Machine-learning estimates for known or invented materials

When B6Ru6OsGa (C2/m) is calculated with ML-r2SCAN meta-GGA, the formation energy is -0.28 eV per atom.
We ran ML-r2SCAN meta-GGA on Rh3Mg on SiO2 (remark: a learned potential made the glass) and found that its unrelaxed work of separation is 1.26 J/m².
When MoOBr4 (I4) is calculated with ML-r2SCAN and r2SCAN+rVV10, the static dielectric constant is 9.0.
When the (0001) face of TaNi2Ag (P6/mmm) is calculated with ML-r2SCAN meta-GGA, the adsorption energy of O by r2SCAN is 0.92 eV.